Rough figures, taken from calculations and perturbed at random

We ran approximate HSE06 on Y on the Hf sublattice in the first coordination shell of a single Si atom replacing Hf in HfO2 in Pca21 (remark: the host may rearrange around Si_Hf–Y_Hf(+1)) and found that its fixed-charge binding energy (q = +1) is 0.25 eV.